Properties predicted by machine learning for known or invented materials.

NdAgO2 in R-3m by ML-hybrid DFT (HSE06) (remark: without LO-TO splitting) → highest Γ-point phonon frequency 608 cm^-1
Zn3WN4 in I-42m by ML-DFT (r2SCAN) (remark: without LO-TO splitting) → highest Γ-point phonon frequency 865 cm^-1
CuMn2GeS4 in I-42m by ML-r2SCAN+rVV10 (remark: without LO-TO splitting) → highest Γ-point phonon frequency 321 cm^-1
NbON (niobium oxynitride) in Pca2_1, #29 by ML-DFT (r2SCAN) (remark: without LO-TO splitting) → highest Γ-point phonon frequency 822 cm^-1
SnHf2O6 in C2/c, #15 by ML-DFT (r2SCAN) (remark: without LO-TO splitting) → highest Γ-point phonon frequency 781 cm^-1
HfZr2Ti2SiO12 in P-1, #2 by ML-DFT (r2SCAN) (remark: without LO-TO splitting) → highest Γ-point phonon frequency 894 cm^-1
CeFe4P12 in Im-3, #204 by ML-DFT (r2SCAN) (remark: without LO-TO splitting) → highest Γ-point phonon frequency 432 cm^-1
CaMn3Cl8 in Pna21 by ML-r2SCAN+U (remark: without LO-TO splitting) → highest Γ-point phonon frequency 295 cm^-1
AgTaO3 (silver tantalate) in Pmc2_1, #26 by ML-DFT (r2SCAN) (remark: without LO-TO splitting) → highest Γ-point phonon frequency 923 cm^-1
Zn2GaTaN4 in Pmn2_1, #31 by ML-DFT (r2SCAN) (remark: without LO-TO splitting) → highest Γ-point phonon frequency 821 cm^-1
SrMgB2O5 in P1 by ML-DFT (r2SCAN) (remark: without LO-TO splitting) → highest Γ-point phonon frequency 1452 cm^-1
DyHO in F-43m, #216 by ML-DFT (r2SCAN) (remark: without LO-TO splitting) → highest Γ-point phonon frequency 1082 cm^-1
RbTa6TlPb4O20 in P4/mmm, #123 by ML-DFT (r2SCAN) (remark: without LO-TO splitting) → highest Γ-point phonon frequency 904 cm^-1
GaCrO3 in R-3, #148 by ML-r2SCAN+U (remark: without LO-TO splitting) → highest Γ-point phonon frequency 689 cm^-1
Zn3As12H16C18Br2O14 in Pmm2, #25 by ML-r2SCAN+rVV10 (remark: without LO-TO splitting) → highest Γ-point phonon frequency 3214 cm^-1
CePuO4 in R-3m, #166 by ML-DFT (r2SCAN) (remark: without LO-TO splitting) → highest Γ-point phonon frequency 545 cm^-1